Estimates from a network trained on simulations for known or invented materials.

A (0001) slab of AgSc2ZrLa2 (P63/mmc) was studied in ML-r2SCAN, where its work function equals 2.91 eV.
A (001) slab of Al6Pt5 (Immm) was studied in ML-r2SCAN, where its work function equals 4.63 eV.
Within ML-r2SCAN, the (100) surface of CaLa5Mg6 (Cmmm) is found to have a work function of 3.14 eV.
A (105) slab of PbW6Ta13 (I4/mmm) was studied in ML-r2SCAN, where its work function equals 4.53 eV.